Surrogate-model predictions

## ZrGe(110) grown on TiNb3O6(10-11)
ML-predicted r²SCAN+rVV10 results
remark: this method failed a lab check: work of separation
work of separation: 1.4 J/m²

## P63mc CdS(11-20) on I222 Ag2BaSnS4(001)
ML-predicted r²SCAN+rVV10 results
work of separation: 0.7 J/m²

## PdAs2(100) grown on Sr3P4(100)
ML-predicted r²SCAN+rVV10 results
remark: this method failed a lab check: work of separation
work of separation: 1.3 J/m²

## Fe4N(100) grown on Ru5Si3(010)
ML-predicted r²SCAN+rVV10 results
work of separation: 4.8 J/m²